{"formula": "WCuAu", "sg": "P-6m2, #187", "xc": "ML-r2SCAN", "formation energy [eV per atom]": 0.20}
{"formula": "Zn2Pd2W3MoS16", "sg": "Cmm2, #35", "xc": "ML-r2SCAN+rVV10", "formation energy [eV per atom]": -0.53}
{"formula": "Be3Zn3CuAg5", "sg": "P-3, #147", "xc": "ML-r2SCAN", "formation energy [eV per atom]": 0.04}
{"formula": "Li4Sn3S7", "sg": "Immm", "xc": "ML-HSE06", "formation energy [eV per atom]": -0.84}
{"formula": "Mg2Al4Ge3", "sg": "C2/m", "xc": "ML-r2SCAN", "formation energy [eV per atom]": 0.07}
{"formula": "Ti4Ta3N8", "sg": "P-6m2, #187", "xc": "ML-r2SCAN", "formation energy [eV per atom]": -1.59}
{"formula": "Rb4Mg3CdH12", "sg": "P-1, #2", "xc": "ML-r2SCAN", "formation energy [eV per atom]": -0.24}
{"formula": "TaNb3Bi2O14", "sg": "P2_1/c, #14", "xc": "ML-r2SCAN+rVV10", "formation energy [eV per atom]": -2.45}